Machine-learning estimates, not calculations

* Fm-3m LaMg3(110) on P42/mnm MgF2(100): ML-r2SCAN+rVV10 (remark: this method failed a lab check: work of separation) W_sep 0.6 J/m2
* Fm-3m Au(111) on Pm-3m Ni3Si(100): ML-r2SCAN+rVV10 W_sep 3.5 J/m2
* P-3m1 PtTe2(0001) on R-3c Al2O3(0001): ML-r2SCAN+rVV10 (remark: this method failed a lab check: work of separation) W_sep 0.5 J/m2
* Fm-3m PbSe(100)/C2/m Sc2Si2O7(110) interface: ML-r2SCAN+rVV10 W_sep 0.4 J/m2
* Fm-3m Ag(100)/I4/mmm Sr3Ti2O7(001) interface: ML-r2SCAN+rVV10 (remark: this method failed a lab check: work of separation) W_sep 0.7 J/m2
* R-3m RbLaS2(10-14)/P4mm PbTiO3(210) interface: ML-r2SCAN+rVV10 W_sep 1.2 J/m2
* Pt(001) on a scheelite-type LiYF4(112) substrate: ML-r2SCAN+rVV10 (remark: this method failed a lab check: a work of adhesion's change between two substrates) W_sep 0.5 J/m2
* I4/m Ti5Se4(110)/P43212 Y2Ge2O7(001) interface: ML-r2SCAN+rVV10 (remark: this method failed a lab check: work of separation) W_sep 1.1 J/m2